These calculated values have been blurred a little, so none is exact

Q: What does approximate HSE06 give for the Nᵢ–Hf_Al center in AlN?
A: The binding energy (positive if they attract) (Hf_Al(+1) + N_i(-1) → Hf_Al–N_i(0)) is 1.17 eV.

Task: estimate the approximate HSE06 result for the Liᵢ–Mg_Ga center in GaN.
Answer: binding energy (positive if they attract) (between neutral defects) 3.59 eV